Machine-learning estimates, not calculations

Within ML-predicted r2SCAN+rVV10, R-3m RbTmO₂(10-11) on top of R-3m RbDyO₂(10-11) is found to have a W_sep of 1.06 J/m².
Pbcn BiVO₄(010) on top of Pnma Sr₂Ge(100) was studied in ML-predicted r2SCAN+rVV10, where its W_sep equals 1.21 J/m².
Within ML-predicted r2SCAN+rVV10, Fd-3m NdPt2(100) on P63/mmc Nb2AlC(0001) is found to have a W_sep of 4.17 J/m².
Within ML-predicted r2SCAN+rVV10, Fm-3m Au(110) on top of Fm-3m LaH₂(111) is found to have a W_sep of 2.38 J/m².
Pm-3m ErMg(111) on top of Pm-3n V₃Si(110) was studied in ML-predicted r2SCAN+rVV10, where its W_sep equals 3.26 J/m².
Within ML-predicted r2SCAN+rVV10, I4/mmm Pa(101) on top of Fm-3m Co₂MnSi(111) is found to have a W_sep of 4.89 J/m².
P6₃/mmc Re(10-10) on top of Pnma PtSi(011) was studied in ML-predicted r2SCAN+rVV10, where its W_sep equals 3.68 J/m².
P4₂/mnm RuO₂(110) on top of Pnma PdSi(011) was studied in ML-predicted r2SCAN+rVV10, where its W_sep equals 2.28 J/m².
Cmcm ZrGe₂(010) on top of Fd-3m ZrW₂(110) was studied in ML-predicted r2SCAN+rVV10, where its W_sep equals 4.14 J/m².
P6₃/mmc Ti(0001) on top of I4/m Zr₅Te₄(110) was studied in ML-predicted r2SCAN+rVV10, where its W_sep equals 2.3 J/m².